Within ML-DFT-r2SCAN, the (101̄7) face of Gd₂Co₂I [No. 194] is found to have a work function of 3.29 eV.
Within ML-DFT-r2SCAN, the (100) face of FeNiTe₂ [No. 14] is found to have a work function of 4.66 eV.